Machine-learning estimates, not calculations

PdTe(0001) covered by MoC(10$\bar{1}$1); surrogate r²SCAN+rVV10; work of separation 2.96 J/m²
MoB(110) (α-MoB type) with a Cu(001) overlayer; surrogate r²SCAN+rVV10 (remark: this method has passed no lab check, and failed one on pairs that react); work of separation 3.33 J/m²